Output of a DFT surrogate for known or invented materials (not calculations).

compound & space group & system & theory & remark & result \\
\hline
TiV2O7 & Pa-3 & - & ML-r²SCAN & without LO-TO splitting & highest zone-center phonon frequency 1062 cm-1 \\
Bi & R-3m & dilute Mg solute & ML-r2SCAN+rVV10 & - & heat of solution from its element 0.38 eV \\
β-Ga1.25Al0.75O3/β-Ga0.75Al1.25O3, strained to β-Al1.25In0.25Ga0.5O3 (001) & - & - & an ML model of a dielectric-dependent hybrid+SOC & this method failed a lab check & hole barrier from the first layer into the second 0.14 eV \\
In0.3125Al0.0625Ga0.625As/In0.875Ga0.125P on GaAs(110) & - & - & ML-HSE06+SOC & this method failed a lab check & hole barrier from the first layer into the second 0.41 eV \\